Surrogate-model predictions

β-Ga₂O₃ (C2/m), interstitial carbon (Cᵢ) diffusion, +2 charge state; surrogate HSE06; migration barrier: 1.31 eV
diamond cubic Si (Fd3̄m), chlorine interstitial adjacent to a vanadium interstitial; surrogate HSE06; pair binding energy (Clᵢ (q = +1) + vanadiumᵢ (q = 0) → (Clᵢ-vanadiumᵢ) (q = +1), positive means attraction): 1.07 eV
HfSiO₄ (I4₁/amd), substitutional aluminum impurity at the silicon site adjacent to a substitutional magnesium impurity at the hafnium site; surrogate HSE06 (remark: shallow levels aren't counted); acceptor ionization energy (0/-): 0.88 eV
rhombohedral LaAlO₃ (R3̄c), substitutional manganese impurity at the lanthanum site adjacent to a substitutional antimony impurity at the aluminum site; surrogate HSE06; pair binding energy (Mn_La (q = +2) + Sb_Al (q = +2) → (Mn_La-Sb_Al) (q = +4), positive means attraction): -0.24 eV
4H-SiC (P6₃mc), substitutional aluminum impurity at the silicon site adjacent to a substitutional antimony impurity at the silicon site; estimated HSE06; pair binding energy (neutral defects, positive means attraction): 3.39 eV
wurtzite AlN, substitutional iodine impurity at the nitrogen site adjacent to a substitutional sulfur impurity at the nitrogen site; surrogate HSE06 (remark: shallow levels aren't counted); E(+/0) - E_VBM: 5.17 eV
alpha-Al₂O₃, substitutional carbon impurity at the oxygen site adjacent to a copper interstitial; estimated HSE06; pair binding energy (C_O (q = +3) + Cuᵢ (q = +2) → (C_O-Cuᵢ) (q = +5), positive means attraction): -1.44 eV
wurtzite GaN (P63mc), B on Ga's site next to Nb on Ga's site; surrogate HSE06 (remark: shallow levels aren't counted); E(2+/+) - E_VBM: 2.11 eV
2H-MoS2 (P63/mmc), Si on Mo's site next to W on Mo's site; surrogate HSE06 (remark: shallow levels aren't counted); acceptor ionization energy (0/-): 0.29 eV
monoclinic HfO₂ (P2₁/c), substitutional carbon impurity at the oxygen site adjacent to a substitutional rhenium impurity at the hafnium site; estimated HSE06 (remark: shallow levels aren't counted); E(-/2-) - E_VBM: 4.76 eV
h-BN, substitutional tin impurity at the boron site adjacent to a hydrogen interstitial; surrogate HSE06 (remark: shallow levels aren't counted); E(0/2-) - E_VBM: 5.19 eV
ZrO2 (P42/nmc), As migration by the vacancy mechanism, tetragonal, on O's site, paired with a vacancy of O, charge +1; ML-r2SCAN; migration barrier: 2.08 eV
BAs (F-43m), Br migration by the interstitial mechanism, zinc-blende, charge -1; ML-estimated r2SCAN; migration barrier: 1.48 eV
Ge-I, lithium interstitial adjacent to a lithium interstitial; ML-predicted HSE06; pair binding energy (neutral defects, positive means attraction): 0 eV
β-Si3N4 (P63/m), B on Si's site next to Sn on Si's site; ML-predicted HSE06 (remark: shallow levels aren't counted); acceptor ionization energy (0/-): 0.9 eV
tungstenite (WS₂) (P6₃/mmc), substitutional iodine impurity at the sulfur site adjacent to a substitutional nitrogen impurity at the sulfur site; surrogate HSE06; pair binding energy (neutral defects, positive means attraction): 1.91 eV
hexagonal La₂O₃ (P3̄m1), substitutional barium impurity at the lanthanum site adjacent to a substitutional carbon impurity at the lanthanum site; estimated HSE06; pair binding energy (neutral defects, positive means attraction): 4.74 eV
InGaZnO₄ (P2/m), substitutional tantalum impurity at the zinc site adjacent to a zinc-on-gallium antisite defect, ordered alloy; estimated HSE06 (remark: shallow levels aren't counted); E(2+/+) - E_VBM: 2.73 eV
zinc-blende InP (F-43m), Ga on P's site next to Sn on In's site; estimated HSE06; pair binding energy (Ga_P (q = 0) + Sn_In (q = +1) → (Ga_P-Sn_In) (q = +1), positive means attraction): 0.43 eV
wurtzite ZnO (P6₃mc), substitutional beryllium impurity at the zinc site adjacent to a substitutional nitrogen impurity at the oxygen site; estimated HSE06; pair binding energy (Be_Zn (q = 0) + N_O (q = -1) → (Be_Zn-N_O) (q = -1), positive means attraction): -0.04 eV
MgO (Fm-3m), Ag migration by the interstitial mechanism, rock-salt, charge 0; ML-estimated r2SCAN; migration barrier: 0.38 eV